Machine-learning estimates, not calculations

Q: What does estimated r²SCAN+rVV10 give for Ti3B4(001)/V3S(101)?
A: The work of separation is 4.1 J/m^2.

Q: What does estimated r²SCAN+rVV10 give for dicobalt boride (110)/Hf3Si2(110)?
A: The work of separation is 4.9 J/m^2.

Q: What does estimated r²SCAN+rVV10 give for Pt2B(0001)/CaCd2As2(10-11) (remark: this method failed a lab check: work of separation)?
A: The work of separation is 1.8 J/m^2.

Q: What does estimated r²SCAN+rVV10 give for iron(110)/germanium(110) (remark: this method failed a lab check: work of separation)?
A: The work of separation is 3.1 J/m^2.

Q: What does estimated r²SCAN+rVV10 give for AlGa3N4(010) [wurtzite (11-20)]/strontium metaantimonate (10-12)?
A: The work of separation is 1.8 J/m^2.

Q: What does estimated r²SCAN+rVV10 give for calcium hydride (001)/Na2PtO2(011)?
A: The work of separation is 0.6 J/m^2.

Task: estimate the estimated r²SCAN+rVV10 result for tetragonal yttrium disilicide (001)/CdZnTe2(001) [zincblende (100)] (remark: this method failed a lab check: work of separation).
Answer: work of separation 0.6 J/m^2

Task: estimate the estimated r²SCAN+rVV10 result for Pm-3m ZrIr3(100) on I4/mcm Ta2B(001).
Answer: work of separation 7 J/m^2

Q: What does estimated r²SCAN+rVV10 give for the iron(110)/Si-terminated A15-type trimolybdenum silicide (110) interface (remark: this method has passed no lab check, and failed one on pairs that react)?
A: The work of separation is 4.2 J/m^2.

Task: estimate the estimated r²SCAN+rVV10 result for Pm-3m CuAu3(111) on I-42m Ag2BaGeS4(001) (remark: this method failed a lab check: work of separation).
Answer: work of separation 0.9 J/m^2

Task: estimate the estimated r²SCAN+rVV10 result for bismuth(0001)/LaCu2(10-11).
Answer: work of separation 1.4 J/m^2

Q: What does estimated r²SCAN+rVV10 give for titanium disilicide (010) [Fddd]/iron palladium (101)?
A: The work of separation is 3.3 J/m^2.

Q: What does estimated r²SCAN+rVV10 give for discandium carbide (0001)/silver(110)?
A: The work of separation is 2.6 J/m^2.

Q: What does estimated r²SCAN+rVV10 give for vanadium monoboride (111)/chromium monoboride (010)?
A: The work of separation is 5.4 J/m^2.

Q: What does estimated r²SCAN+rVV10 give for Cu3Al(100)/copper aluminum diselenide (101) (remark: this method failed a lab check: work of separation)?
A: The work of separation is 1.2 J/m^2.

Task: estimate the estimated r²SCAN+rVV10 result for Sc5Si3(10-10)/gallium arsenide (110) (remark: this method failed a lab check: work of separation).
Answer: work of separation 2.1 J/m^2